Compound, Symmetry, System, Method, Remark, Result
BaGdInO4, Pca21, (100)-oriented surface, ML-r2SCAN, -, γ_surf 0.89 J m⁻²
Co (0001) bonded to LaScO3 (100) (orthorhombic perovskite structure), -, -, ML-r2SCAN+rVV10 with HSE06 band edges, -, barrier height Φ_Bn 2.24 eV
GaAl3Sb4, P-43m, Sb vacancy, ML-DD-RSH-CAM, further charges may be stable, trap level E_t − E_v (0/−1) 0.87 eV
amorphous (MgO)0.824(La2O3)0.088(Ta2O5)0.047(In2O3)0.041, -, -, ML-HSE06, a learned potential made the glass, estimated band gap (tail states included) 4.55 eV
SmMg3Bi3, Pnna, -, ML-r2SCAN+rVV10, -, bulk modulus K 41.6 GPa
NiGeO3, R-3, "(10-11)-oriented surface, from the bulk band edges", ML-r2SCAN, -, ionisation energy 7.73 eV
bilayer Hf2NbSe2, -, -, ML-r2SCAN+rVV10, this method failed a lab check, W_sep 0.448 J m⁻²
SrLaCuS3, Cmcm, "missing sulfur atom, in the growth regime where the defect forms most readily", ML-r2SCAN with HSE06 band edges, further charges may be stable, formation energy for E_F in the middle of the band gap 2.69 eV
BaGa2I8, C2/m, -, ML-r2SCAN+rVV10, -, m_h 1.87 m₀
K (110) bonded to BeAl2O4 (100) (olivine structure), -, -, ML-r2SCAN+rVV10, this method failed a lab check, ideal work of separation 1.04 J m⁻²
ThMo3O8, R-3m, -, ML-r2SCAN, -, ω_p 1.30 eV
Al4O3(AsO4)2, P-1, (110) surface, ML-r2SCAN+U, -, ionisation energy 7.88 eV
ordered Hg0.25Zn0.75S, Pmn21, -, ML-HSE06, -, ε_inf 5.63
double perovskite Ca2GaNbO6, -, calculated at 300 K, ML-r2SCAN, -, κ_lat without phonon-isotope scattering 5.6 W/m·K
P41212 TeO2 (101)/I-42d CuGaS2 (103) stack, -, -, ML-r2SCAN+rVV10 with HSE06 band edges, -, valence band step from the substrate to the film -1.94 eV
CuGa2 on GaAs(001), -, -, ML-r2SCAN with HSE06 band edges, this method failed a lab check, barrier height Φ_Bn 0.74 eV
RuAl (110) bonded to GeO2 (100) (rutile structure), -, -, ML-r2SCAN+rVV10 with HSE06 band edges, -, barrier height Φ_Bn 0.20 eV
Ni2BeGe2O7, P-421m, -, ML-HSE06, -, estimated band gap E_g 4.15 eV
RbYTe2, Fd-3m, "missing yttrium atom, in the growth regime where the defect forms most readily", ML-r2SCAN+rVV10 with HSE06 band edges, further charges may be stable, formation energy for E_F in the middle of the band gap 1.97 eV
ZnFe2(P2O7)2, C2/c, -, ML-r2SCAN+U and HSE06, -, ε_inf 3.11
TcCd11As24, C222, missing arsenic atom, ML-DD-RSH-CAM, further charges may be stable, trap level E_t − E_v (+1/0) 0.69 eV
MgNbO3F, C2/m, -, ML-r2SCAN, -, ΔE_f -3.18 eV per atom
gallium phosphide, P63mc, "(10-10)-oriented surface, from the bulk band edges", ML-HSE06, -, ionisation energy 5.58 eV
CoNb4Se8, P63/mmc, -, ML-HSE06, -, estimated band gap E_g 0.00 eV